# Estimates from a network trained on simulations for real and hypothetical materials (not first-principles results)

BP(001)–PtGa₂ interface by ML-DFT-r2SCAN => interface energy 1.10 J/m²
Si(100)–V₂Ga₅ interface by ML-DFT-r2SCAN => interface energy 1.13 J/m²
YIn3 on GaAs(001) by ML-DFT-r2SCAN => interface energy 0.11 J/m²
ZnTe(110)–Cd interface by ML-DFT-r2SCAN => interface energy 0.26 J/m²
diamond(100)–PtSn₄ interface by ML-DFT-r2SCAN => interface energy 4.25 J/m²
GaN(000-1)–Rh₂Si interface by ML-DFT-r2SCAN => interface energy 1.81 J/m²
NbC on In2AsP(110) by ML-DFT-r2SCAN => interface energy 0.77 J/m²
BAs(001)–V₂C interface by ML-DFT-r2SCAN => interface energy 1.71 J/m²
ZnTe(001)–Fe interface by ML-DFT-r2SCAN => interface energy 3.39 J/m²
AlGaN₂(10-10)–Ni₂In interface by ML-DFT-r2SCAN => interface energy 1.42 J/m²
CdSe(0001)–Zr₂Rh interface by ML-DFT-r2SCAN => interface energy -0.60 J/m²
Pd2Ga on CdZnTe2(001) by ML-DFT-r2SCAN => interface energy 0.85 J/m²
Nb3Pt on ZnO(000-1) by ML-DFT-r2SCAN => interface energy -1.12 J/m²
NbIr on ZnTe(001) by ML-DFT-r2SCAN => interface energy 1.20 J/m²
Pd2Ge on Si(111), with segregated Mo by ML-DFT-r2SCAN => interface energy 0.53 J/m²
LaC2 on ZnO(000-1) by ML-DFT-r2SCAN => interface energy -3.08 J/m²